Estimated by a model fitted to DFT

Q: What does ML-HSE give for a Se-for-O substitution paired with the Li interstitial in monoclinic HfO2?
A: The E_bind (positive = bound) for Se_O•• + Li_i• → (Se_O-Li_i)••• is -0.17 eV.